# A fitted model's guesses for real and hypothetical materials (not first-principles results)

With ML-r2SCAN meta-GGA, we obtain for triclinic Li₂PdSc₄C₈O₂₄ (space group P1̄) a bulk modulus of 72 GPa.
With ML-r2SCAN meta-GGA, we obtain for cubic Ra₂GdNbO₆ (space group Fm3̄m) a bulk modulus of 139 GPa.
Calculations on tetragonal BaPd₂Hg₂ (space group I4/mmm) with ML-r2SCAN meta-GGA yield a bulk modulus of 66 GPa.
With ML-r2SCAN meta-GGA, we obtain for monoclinic Hf₂Ti₂InN (space group Pc) a bulk modulus of 136 GPa.
With ML-r2SCAN+rVV10, we obtain for LaW2As5 (space group I-4m2) a bulk modulus of 119 GPa.
With ML-r2SCAN meta-GGA, we obtain for orthorhombic LuTi₂As₃ (space group Fmmm) a bulk modulus of 108 GPa.
With ML-r2SCAN meta-GGA, we obtain for InGeTe (space group R-3m) a bulk modulus of 22.2 GPa.
With ML-GGA-PBEsol, we obtain for SrPtZn2Ga (space group Imm2) a bulk modulus of 77 GPa.
Calculations on cubic Mn₃La (space group Pm3̄n) with ML-r2SCAN meta-GGA yield a bulk modulus of 48.4 GPa.
With ML-r2SCAN meta-GGA, we obtain for cubic FeNbSe (space group F4̄3m) a bulk modulus of 152 GPa.
With ML-r2SCAN+rVV10, we obtain for monoclinic C₆H₁₆Br₄S₂Pb (space group P2₁/c) a bulk modulus of 13.7 GPa.
With ML-r2SCAN meta-GGA, we obtain for hexagonal Ti₃Pd₂In₃ (space group P6̄2m) a bulk modulus of 120 GPa.